Values estimated by a neural network (not first-principles results):

Crystal; Symmetry; Case; Functional; Remark; Result
triclinic CaMg7V8O16; P-1, No. 2; -; ML-hybrid DFT (HSE06); -; enthalpy of formation -2.59 eV atom⁻¹
amorphous Ta2O5-Bi2O3-SiO2 (32.2 mol% Bi2O3 and 30.5 mol% SiO2, balance Ta2O5); -; -; ML-r2SCAN with HSE06's shift; "a learned potential made the glass; this method failed a lab check"; predicted Tauc band gap 4.24 eV
amorphous Co81Sc11Ta8; -; -; ML-DFT (r2SCAN); a learned potential made the glass; mass density 8.89 g/cm3
monolayer BiOI on 1T-TaSe2; -; -; ML-r2SCAN+rVV10 with HSE06 band edges; this method failed a lab check; n-type Schottky barrier 0.20 eV
orthorhombic Ba8Nb2SnS15; Cmc21, No. 36; Sn-site Ni; ML-hybrid DFT (HSE06); further charges may be stable; transition level ε(1+/0) measured from the VBM 0.12 eV
orthorhombic N; Cmce, No. 64; -; ML-r2SCAN+rVV10; without LO-TO splitting; highest phonon wavenumber at q = 0 (without LO–TO splitting) 2678 1/cm
tetragonal TiMgTeO6; P42nm, No. 102; -; ML-hybrid DFT (HSE06); -; predicted band gap 3.51 eV
InAs(110) [F-43m] on top of LiH(100) [Fm-3m]; -; -; ML-r2SCAN+rVV10 with HSE06 band edges; -; valence band step from the substrate to the film 1.24 eV
a-Al2O3/crystalline HfReN2 interface, with 7 interfacial O atoms per nm²; -; -; ML-DFT (r2SCAN); a learned potential made the glass; unrelaxed work of separation 3.79 J/m^2
hexagonal Ca5VPb3; P63/mcm, No. 193; -; ML-DFT (r2SCAN); -; predicted band gap 0.00 eV
Li2CuNbS4; I-4; -; ML-DFT (r2SCAN); -; predicted band gap 1.71 eV
P63/mmc V2AlC(0001) on P63/mmc PtSb(10-10), fit 3; -; -; ML-r2SCAN+rVV10; this method failed a lab check; work of separation W_sep 3.14 J/m^2
Td-WTe2/MoSi2N4 monolayer contact; -; -; ML-r2SCAN+rVV10 with HSE06 band edges; this method failed a lab check; n-type Schottky barrier 0.95 eV
ScGe3SbSe3O16; P21/c; -; ML-HSEsol; -; enthalpy of formation -1.52 eV atom⁻¹
TiSi2(021) [Cmcm] on top of Ru4Si3(010) [Pnma]; -; -; ML-r2SCAN+rVV10; this method failed a lab check; work of separation W_sep 3.62 J/m^2
tetragonal GaThN2; P4/mmm, No. 123; -; ML-DFT (r2SCAN); -; predicted band gap 0.00 eV
orthorhombic NaZrF5; Pnma, No. 62; -; ML-hybrid DFT (HSE06); -; electronic dielectric constant 2.19
a-Al2O3/crystalline Mo3WN4 interface; -; -; ML-DFT (r2SCAN); "a learned potential made the glass; this method failed a lab check"; gate electrode EWF 4.26 eV
amorphous Al2O3-Lu2O3-TiO2 (33 mol% Lu2O3 and 11.3 mol% TiO2, balance Al2O3); -; -; ML-r2SCAN+rVV10; a learned potential made the glass; mass density 5.66 g/cm3
trigonal BiGaTeO6; P312, No. 149; Te-site N; ML-r2SCAN with HSE06 band edges; further charges may be stable; transition level ε(0/1−) measured from the VBM 0.85 eV
monoclinic Cs2Zr2O5(001) surface; C2/m, No. 12; -; ML-r2SCAN+rVV10; -; surface energy γ 0.43 J/m^2
InN; F-43m; O on N's site; ML-hybrid DFT (HSE06); further charges may be stable; transition level ε(1+/0) measured from the VBM 0.50 eV
GaN(10-10)/PtSi interface; -; -; ML-DFT (r2SCAN); -; interface energy E_int 1.01 J/m^2
LuIr2(110) [Fd-3m] on top of CuAlO2(01-12) [R-3m]; -; -; ML-r2SCAN+rVV10; this method failed a lab check; work of separation W_sep 1.85 J/m^2